Estimates from a network trained on simulations for real and hypothetical materials (not calculations):

1. Os2ZrS2F2 in R-3m: ML-r2SCAN meta-GGA energy of cohesion 5.80 eV per atom
2. LiZnBeAlO$_{4}$ in I-4, tetragonal: ML-r2SCAN+rVV10 energy of cohesion 5.43 eV per atom